## monolayer ZrS2/TiS2
ML-r2SCAN+rVV10 results
work per unit area to rigidly separate the interface: 0.25 J/m²